A fitted model's guesses for materials that may not exist:

formula  symmetry  method  result
(101)-oriented monoclinic Ca₃Al₂P₄ surface  C2/c  ML-r2SCAN  γ_surf 0.72 J/m^2
PtAlTe4  C2/m  ML-r2SCAN+rVV10  bulk modulus B 43.4 GPa